{"compound": "triclinic At3Cl2(-311) slab", "space_group": "P1, No. 1", "system": "from the bulk band edges", "method": "ML-HSE06", "ionisation energy [eV]": 6.50}
{"compound": "orthorhombic Ca3In2Li4P8Sr3(100) slab", "space_group": "Pnnm, No. 58", "system": "from the bulk band edges", "method": "ML-HSE06", "ionisation energy [eV]": 3.52}
{"compound": "monoclinic F8Sc2V(010) slab", "space_group": "C2/m, No. 12", "system": "from the bulk band edges", "method": "ML-HSE06", "ionisation energy [eV]": 4.84}
{"compound": "LaNbO2", "space_group": "P63/mmc", "system": "(0001) surface, from the bulk band edges", "method": "ML-HSE06", "ionisation energy [eV]": 3.00}